Estimated by a model fitted to DFT

When V(110) on RuO2(100) (rutile structure) is calculated with ML-predicted r2SCAN+rVV10 (remark: this method has passed no lab check, and failed one on pairs that react), the work of separation is 5.92 J/m².